Values estimated by a neural network (not calculations):

With ML-DFT (r2SCAN), we obtain for a (101̄1)-oriented Co₁₅Ti₂Y₂ surface (R3̄m) a work function of 3.69 eV.
With ML-DFT (r2SCAN), we obtain for a (010)-oriented Co₈LaP₅ surface (Pmmn) a work function of 3.80 eV.
Calculations on a (0001)-oriented C₂GeNb₄Si surface (P6̄m2) with ML-DFT (r2SCAN) yield a work function of 4.99 eV.
Calculations on a (221)-oriented Sc₃Sn surface (Pm3̄m) with ML-r2SCAN+rVV10 yield a work function of 3.51 eV.